Surrogate-model predictions

Crystal  Functional  Remark  Work of separation [J/m²]
hexagonal Pm(0001) on a face-centered cubic Al(100) substrate  ML-estimated r2SCAN+rVV10  -  2.48
I4/mcm Zr2Si(001) on Cmce Ba5Sb4(100)  ML-estimated r2SCAN+rVV10  this method failed a lab check: work of separation  2
cubic GaP(110) on a cubic K2SiF6(111) substrate  ML-estimated r2SCAN+rVV10  -  0.19
B2 LiTl(110) on a tetragonal ZnGeAs2(110) substrate  ML-estimated r2SCAN+rVV10  this method failed a lab check: work of separation  1.04
Pm-3m YZn(100) on C2221 Y3TaO7(100)  ML-estimated r2SCAN+rVV10  this method failed a lab check: work of separation  1.57
cubic BaF2(111) on a hexagonal Li3P(10-10) substrate  ML-estimated r2SCAN+rVV10  -  0.74
tetragonal Ta2Si(101) on a tetragonal ZnF2(110) substrate  ML-estimated r2SCAN+rVV10  this method failed a lab check: work of separation  1.25
cubic PbF2(111) on a B1 KF(100) substrate  ML-estimated r2SCAN+rVV10  -  0.43
pyrite-type PdSb2(110) on a rhombohedral RbLaSe2(10-14) substrate  ML-estimated r2SCAN+rVV10  this method failed a lab check: work of separation  0.7
orthorhombic WP2(010) on a tetragonal Mo5Si3(100) substrate  ML-estimated r2SCAN+rVV10  -  3.47
cubic AgCl(100) on an orthorhombic perovskite BaTiO3(100) substrate  ML-estimated r2SCAN+rVV10  -  1.17
Li(110)/LiNbO3(11−20) interface  ML-estimated r2SCAN+rVV10  this method failed a lab check: a work of adhesion's change between two substrates  1.69